Neural-network predictions for known or invented materials (not simulated directly).

At the ML-r2SCAN level, NaYLu₂Ag₂Se₆ (R3m) shows an electronic part of the relative permittivity at the r²SCAN level of 6.6.